Properties predicted by machine learning for possibly hypothetical materials (not first-principles results).

Calculations on the Cd2SeTe(001)–ZrAl3 interface with ML-r2SCAN yield a γ_int of 0.65 J m⁻². With ML-r2SCAN, we obtain for the AlGaN2(10-10)–ScRu interface a γ_int of 0.20 J m⁻². Calculations on the CdSe(0001)–HfN interface with ML-r2SCAN yield a γ_int of 0.49 J m⁻². Calculations on the BeTe(001)–Mo2S3 interface with ML-r2SCAN yield a γ_int of 0.44 J m⁻². With ML-r2SCAN, we obtain for the CdS(10-10)–Fe interface a γ_int of 3.12 J m⁻². With ML-r2SCAN, we obtain for V on CdTe(110) a γ_int of 0.77 J m⁻². With ML-r2SCAN, we obtain for the GaN(0001)–YIr interface a γ_int of 0.94 J m⁻². Calculations on the ZnS(110)–ZrPt3 interface with ML-r2SCAN yield a γ_int of 1.26 J m⁻².